# Predictions of a model fitted to DFT for possibly hypothetical materials (not simulated directly)

Calculations on W<sub>2</sub>NiLaO<sub>8</sub> (space group P-1) with ML-DFT (r2SCAN) yield a valence-band separation E<sub>v1</sub> − E<sub>v2</sub> within the VBM spin channel of 0.79 eV.

Calculations on CrAgCsF6 (space group P41212, #92) with ML-r2SCAN+U yield a valence-band separation E<sub>v1</sub> − E<sub>v2</sub> within the VBM spin channel of 0.00 eV.

With ML-DFT (r2SCAN), we obtain for Ca3Tb2MoO9 (space group P-3m1) a valence-band separation E<sub>v1</sub> − E<sub>v2</sub> within the VBM spin channel of 0.03 eV.

With ML-r2SCAN+rVV10, we obtain for Np<sub>2</sub>MgNa<sub>2</sub>Se<sub>6</sub> (space group Pna2<sub>1</sub>) a valence-band separation E<sub>v1</sub> − E<sub>v2</sub> within the VBM spin channel of 0.00 eV.

With ML-DFT (r2SCAN), we obtain for MgOsF6 (space group R-3) a valence-band separation E<sub>v1</sub> − E<sub>v2</sub> within the VBM spin channel of 0.66 eV.

Calculations on Ba3Mn2TcAg2F20 (space group Fdd2) with ML-DFT (r2SCAN) yield a valence-band separation E<sub>v1</sub> − E<sub>v2</sub> within the VBM spin channel of 0.00 eV.

With ML-r2SCAN+rVV10, we obtain for C<sub>7</sub>H<sub>11</sub>ClNaMo<sub>2</sub>O (space group P-1) a valence-band separation E<sub>v1</sub> − E<sub>v2</sub> within the VBM spin channel of 0.04 eV.

Calculations on Ni<sub>6</sub>Ba<sub>4</sub>F<sub>19</sub> (space group C2) with ML-r2SCAN+U yield a valence-band separation E<sub>v1</sub> − E<sub>v2</sub> within the VBM spin channel of 0.04 eV.